Crystal  Space group  Functional  Transverse sound velocity [km s⁻¹]
MgBa8  I4/mmm, #139  ML-DFT-r2SCAN  1.28
Zn2Ni2La  I4/mmm, #139  ML-DFT-r2SCAN  1.73
MnCu4Te4Pd3S4  P-1  ML-r2SCAN+rVV10  1.70
CoGaZn3Zr4  I422, #97  ML-DFT-r2SCAN  2.79